Machine-learning estimates for materials that may not exist

Calculations on the amorphous HfTiO₄–Si interface with ML-r2SCAN with hybrid band edges (remark: a learned potential made the glass; this method failed a lab check) yield an electron injection barrier of 0.50 eV.